Estimated by a model fitted to DFT

ML-predicted r²SCAN+rVV10 predicts that CuZn(110) on Ca-ended CaZrO3(010) (orthorhombic perovskite structure) (remark: this method failed a lab check: a work of adhesion's change between two substrates) has an ideal work of separation of 1.01 J/m².